Estimated by a model fitted to DFT

We ran estimated r²SCAN+rVV10 on the trigonal TiSe<sub>2</sub>(0001)/rhombohedral RbSmS<sub>2</sub>(0001) interface (remark: this method failed a lab check: work of separation) and found that its work of separation (WoS) is 0.3 J m⁻². We ran estimated r²SCAN+rVV10 on Cmcm ZrSi(111) on I-42d MgGeP2(110) (remark: this method failed a lab check: work of separation) and found that its work of separation (WoS) is 1.73 J m⁻². We ran estimated r²SCAN+rVV10 on the CsCl-type TbMg(100)/tetragonal CuBSe<sub>2</sub>(101) interface (remark: this method failed a lab check: work of separation) and found that its work of separation (WoS) is 2.72 J m⁻². When Fm-3m TbTe(100) on R3m Ga3PO7(11-20) is calculated with estimated r²SCAN+rVV10 (remark: this method failed a lab check: work of separation), the work of separation (WoS) is 1.99 J m⁻².